Estimates, from a fitted model

For each compound: ML-estimated band gap [electron-volts]; ML-estimated formation enthalpy [eV/at.]; ML-estimated mean atomic volume [Å³/atom]; ML-estimated thermal conductivity [W/m·K]
tetragonal CuGa2LiS4 (I-42d): 3.00 -1.00 19.17 4.18
Mn0.05Ti0.95O2: 3.06 -3.21 10.71 6.6
rhombohedral CuPO3 (R-3c): 3.42 -1.86 12.67 2.11
Sr8.007Ge2.043Bi1.9872La5.9618Se24: 1.63 -1.76 27.8 0.491
Al4(P2Se6)3: 2.19 -0.49 25.2 2.25
ZnTl0.3Hg2.7S2Cl4: 2.72 -0.82 26.0 0.400
SiAg2ZnSe4: 2.36 -0.48 23.7 0.426
Sn0.98As0.02S2: 2.20 -0.50 22.9 3.95
Ag2HgGeS4: 1.82 -0.30 22.7 0.51
monoclinic RbBa0.25Sr0.75ScSi3O9 (P21/c): 6.39 -3.31 13.87 1.92